Crystal & Symmetry & Case & Theory & VBM depth below vacuum [eV] \\
\hline
calcium magnesium aluminum hydride CaMg2Al6H24 & Ibam & (0 0 1) slab & ML-DFT (r2SCAN) & 6.83 \\
beryllium tin oxide Be3Sn2O7 & Cmcm & (1 0 0) slab & ML-DFT (r2SCAN) & 7.22 \\